Learned estimates of DFT results for known or invented materials.

When a chlorine-for-oxygen substitution in beta-zinc oxalate is calculated with ML-r2SCAN with HSE06 band edges (remark: further charges may be stable), the transition level ε(1+/0) measured from the VBM is 3.2 eV.

When a tellurium-for-bismuth substitution in YBiO₄ (P2/c) is calculated with ML-DD-RSH-CAM (remark: further charges may be stable), the transition level ε(1+/0) measured from the VBM is 2.9 eV.

When rubidium on the cadmium site in RbHoCdTe₃ (Cmcm) is calculated with ML-r2SCAN+rVV10 with HSE06 band edges (remark: further charges may be stable; 4f levels left out), the transition level ε(1+/0) measured from the VBM is 0.3 eV.

We ran ML-DD-RSH-CAM on an oxygen-site vacancy in Sr₂OSe (I4̄2d) (remark: further charges may be stable) and found that its transition level ε(1+/0) measured from the VBM is 3.3 eV.

When Zr on Y's site in Y6WO12 (R-3) is calculated with ML-DFT-HSE06 (remark: further charges may be stable), the transition level ε(1+/0) measured from the VBM is 3.5 eV.

We ran ML-r2SCAN with HSE06 band edges on a chromium-for-tin substitution in barium hexafluorostannate (R3̄) (remark: further charges may be stable) and found that its transition level ε(1+/0) measured from the VBM is 2.3 eV.

We ran ML-r2SCAN with HSE06 band edges on an iridium-for-oxygen substitution in Bi₄V₂O₁₁ (P1̄) (remark: further charges may be stable) and found that its transition level ε(1+/0) measured from the VBM is 2.2 eV.

When an oxygen-site vacancy in VBrO₂ (R3̄m) is calculated with ML-DFT-HSE06 (remark: further charges may be stable), the transition level ε(1+/0) measured from the VBM is 0.9 eV.